Surrogate-model predictions

| crystal | theory | remark | work of separation [J/m²] |
|---|---|---|---|
| Si-terminated CoSi (111) with a Ba (110) overlayer | ML-r2SCAN+rVV10 | this method has passed no lab check, and failed one on pairs that react | 2.5 |
| film of Ba3SiO5 (001) on AgYTe2 (001) | ML-r2SCAN+rVV10 | - | 1.26 |
| Pm-3n V3Sb(100) on Pnma LaInO3(100) | ML-r2SCAN+rVV10 | this method failed a lab check: work of separation | 2.38 |
| Ce(111) on LaInO3(100) (orthorhombic perovskite structure) | ML-r2SCAN+rVV10 | this method failed a lab check: a work of adhesion's change between two substrates | 3.04 |
| film of RbSmS2 (10-14) on RuAl2 (001) | ML-r2SCAN+rVV10 | - | 1.12 |
| LiTaO3 (10−10) with a Ga (010) overlayer | ML-r2SCAN+rVV10 | this method failed a lab check: a work of adhesion's change between two substrates | 0.74 |
| P2/c ScNbO4(110) on Cmcm CaPtO3(110) | ML-r2SCAN+rVV10 | - | 2.55 |
| film of Au (100) on Ag3Sn (001) | ML-r2SCAN+rVV10 | - | 2.2 |
| film of ScGe2 (001) on Cu2WS4 (001) | ML-r2SCAN+rVV10 | this method failed a lab check: work of separation | 0.51 |
| film of WTe2 (001) on Sc2S3 (001) | ML-r2SCAN+rVV10 | this method failed a lab check: work of separation | 0.37 |
| P4/mcc NbTe4(100) on Fm-3m HoTe(100) | ML-r2SCAN+rVV10 | - | 0.82 |
| film of Ba3In2O6 (001) on K2MgH4 (001) | ML-r2SCAN+rVV10 | - | 0.71 |
| film of hexagonal NbN (10-10) on Ca3WO6 (001) | ML-r2SCAN+rVV10 | this method failed a lab check: work of separation | 1.8 |
| film of LaMg3 (110) on Bi (01-12) | ML-r2SCAN+rVV10 | - | 1.5 |
| LaInO3 (001) with an Ir (111) overlayer | ML-r2SCAN+rVV10 | this method failed a lab check: a work of adhesion's change between two substrates | 1.89 |
| tetragonal zirconia-structured ZrO2 (001) with a Cu (111) overlayer | ML-r2SCAN+rVV10 | this method failed a lab check: a work of adhesion's change between two substrates | 0.86 |
| film of hexagonal La (0001) on Cs2O (0001) | ML-r2SCAN+rVV10 | this method failed a lab check: work of separation | 0.32 |
| film of RuAl (100) on cubic LaAlO3 (110) | ML-r2SCAN+rVV10 | this method failed a lab check: work of separation | 1.9 |
| film of GdScO3 (100) on Cu3TaS4 (110) | ML-r2SCAN+rVV10 | - | 1.03 |
| film of hexagonal CdSe (11-20) on Sb2Te3 (0001) | ML-r2SCAN+rVV10 | - | 0.22 |
| film of LaBi (100) on Ga2Se3 (010) | ML-r2SCAN+rVV10 | this method failed a lab check: work of separation | 0.75 |
| P21/m V2O5(001) on P63mc CuI(10-10) | ML-r2SCAN+rVV10 | - | 0.34 |
| Na(110) on IrO2(101) (rutile structure) | ML-r2SCAN+rVV10 | this method has passed no lab check, and failed one on pairs that react | 2.24 |
| Fm-3m Al(100) on Fd-3m Mg2GeO4(110) | ML-r2SCAN+rVV10 | this method failed a lab check: work of separation | 2.14 |